Machine-learning estimates for possibly hypothetical materials

1. interface of Hg0.25Cd0.6875Mg0.0625Se0.4375Te0.5625 with InAs, (110) orientation, at the in-plane lattice constant of GaSb: ML-HSE06 + SOC (remark: this method failed a lab check) conduction band offset (InAs relative to Hg0.25Cd0.6875Mg0.0625Se0.4375Te0.5625) -0.49 eV
2. interface of Ge0.40625Si0.59375 with AlP0.4375As0.5625, (110) orientation, at the in-plane lattice constant of GaAs: ML-HSE06 + SOC (remark: this method failed a lab check) conduction band offset (AlAs0.5625P0.4375 relative to Si0.59375Ge0.40625) 0.08 eV
3. In0.5Ga0.5As0.3125P0.6875/Si0.59375Ge0.40625 on Ge(110): ML-HSE06 + SOC (remark: this method failed a lab check) conduction band offset (Si0.59375Ge0.40625 relative to In0.5Ga0.5As0.3125P0.6875) -0.22 eV
4. CdS0.125Se0.875/InAs0.0625Sb0.9375 on InAs0.5Sb0.5(001): ML-HSE06 + SOC (remark: this method failed a lab check) conduction band offset (InAs0.0625Sb0.9375 relative to CdS0.125Se0.875) 0.22 eV
5. interface of Ga0.3125In0.6875P with In0.75Al0.25As0.875Sb0.125, (110) orientation, at the in-plane lattice constant of GaSb: ML-HSE06 + SOC (remark: this method failed a lab check) conduction band offset (In0.75Al0.25As0.875Sb0.125 relative to In0.6875Ga0.3125P) 0.09 eV
6. In0.5Ga0.5As0.5P0.5/AlAs0.3125P0.6875 on GaAs(001): ML-HSE06 + SOC (remark: this method failed a lab check) conduction band offset (AlAs0.3125P0.6875 relative to In0.5Ga0.5As0.5P0.5) -0.10 eV
7. interface of Ge0.75Si0.25 with InP0.375As0.625, (001) orientation, at the in-plane lattice constant of In0.25Al0.75As: ML-HSE06 + SOC (remark: this method failed a lab check) conduction band offset (InAs0.625P0.375 relative to Si0.25Ge0.75) -0.24 eV
8. interface of Ga0.5625In0.4375As with Hg0.375Zn0.5Cd0.125S, (001) orientation, at the in-plane lattice constant of GaAs0.8125P0.1875: ML-HSE06 + SOC (remark: this method failed a lab check) conduction band offset (Hg0.375Zn0.5Cd0.125S relative to In0.4375Ga0.5625As) -0.28 eV
9. interface of AlSb0.8125P0.1875 with GaSb, (110) orientation, at the in-plane lattice constant of In0.9Ga0.1As: ML-HSE06 + SOC (remark: this method failed a lab check) conduction band offset (GaSb relative to AlP0.1875Sb0.8125) -0.12 eV
10. interface of Ga0.5625In0.4375As with AlSb, (001) orientation, at the in-plane lattice constant of GaSb: ML-HSE06 + SOC (remark: this method failed a lab check) conduction band offset (AlSb relative to In0.4375Ga0.5625As) 1.32 eV
11. interface of InSb0.0625As0.9375 with AlSb0.8125As0.1875, (110) orientation, at the in-plane lattice constant of GaSb: ML-HSE06 + SOC (remark: this method failed a lab check) conduction band offset (AlAs0.1875Sb0.8125 relative to InAs0.9375Sb0.0625) 1.38 eV
12. interface of InAs with CdSe, (001) orientation, at the in-plane lattice constant of InAs: ML-HSE06 + SOC (remark: this method failed a lab check) conduction band offset (CdSe relative to InAs) 0.29 eV
13. interface of In0.125Al0.3125Ga0.5625Sb with InP0.9375As0.0625, (110) orientation, at the in-plane lattice constant of AlSb: ML-HSE06 + SOC (remark: this method failed a lab check) conduction band offset (InAs0.0625P0.9375 relative to In0.125Al0.3125Ga0.5625Sb) -0.93 eV
14. Al0.125Ga0.875P/Hg0.125Mg0.875S0.9375Te0.0625 on GaP(001): ML-HSE06 + SOC (remark: this method failed a lab check) conduction band offset (Hg0.125Mg0.875S0.9375Te0.0625 relative to Al0.125Ga0.875P) -0.33 eV
15. interface of InAs with Zn0.3125Cd0.6875S0.75Te0.25, (001) orientation, at the in-plane lattice constant of InP: ML-HSE06 + SOC (remark: this method failed a lab check) conduction band offset (Zn0.3125Cd0.6875S0.75Te0.25 relative to InAs) 0.47 eV
16. Al0.1875Ga0.8125As/Al0.875Ga0.125As0.9375P0.0625 on In0.25Ga0.75P(001): ML-HSE06 + SOC (remark: this method failed a lab check) conduction band offset (Al0.875Ga0.125As0.9375P0.0625 relative to Al0.1875Ga0.8125As) -0.25 eV
17. interface of InP with In0.9375Al0.0625As0.625P0.375, (001) orientation, at the in-plane lattice constant of GaSb: ML-HSE06 + SOC (remark: this method failed a lab check) conduction band offset (In0.9375Al0.0625As0.625P0.375 relative to InP) -0.21 eV
18. interface of In0.5Ga0.5As0.125Sb0.875 with AlP0.125As0.875, (110) orientation, at the in-plane lattice constant of GaP0.375Sb0.625: ML-HSE06 + SOC (remark: this method failed a lab check) conduction band offset (AlAs0.875P0.125 relative to In0.5Ga0.5As0.125Sb0.875) 0.27 eV
19. interface of InP with Ga0.375In0.625As, (001) orientation, at the in-plane lattice constant of AlP0.3125Sb0.6875: ML-HSE06 + SOC (remark: this method failed a lab check) conduction band offset (In0.625Ga0.375As relative to InP) -0.40 eV
20. interface of InAs with In0.3125Al0.5625Ga0.125P0.625Sb0.375, (001) orientation, at the in-plane lattice constant of InP: ML-HSE06 + SOC (remark: this method failed a lab check) conduction band offset (In0.3125Al0.5625Ga0.125P0.625Sb0.375 relative to InAs) 1.00 eV
21. AlAs0.4375Sb0.5625/In0.0625Al0.9375As on GaAs(001): ML-HSE06 + SOC (remark: this method failed a lab check) conduction band offset (In0.0625Al0.9375As relative to AlAs0.4375Sb0.5625) 0.10 eV
22. interface of In0.5625Al0.1875Ga0.25P with Zn0.6875Hg0.3125S, (001) orientation, at the in-plane lattice constant of Al0.9375Ga0.0625As: ML-HSE06 + SOC (remark: this method failed a lab check) conduction band offset (Hg0.3125Zn0.6875S relative to In0.5625Al0.1875Ga0.25P) -0.65 eV
23. interface of CdS0.0625Se0.3125Te0.625 with MgTe0.6875Se0.3125, (110) orientation, at the in-plane lattice constant of InSb: ML-HSE06 + SOC (remark: this method failed a lab check) conduction band offset (MgSe0.3125Te0.6875 relative to CdS0.0625Se0.3125Te0.625) 1.02 eV
24. interface of In0.25Al0.75As0.5P0.5 with Ga0.9375Al0.0625As, (110) orientation, at the in-plane lattice constant of InP: ML-HSE06 + SOC (remark: this method failed a lab check) conduction band offset (Al0.0625Ga0.9375As relative to In0.25Al0.75As0.5P0.5) -0.55 eV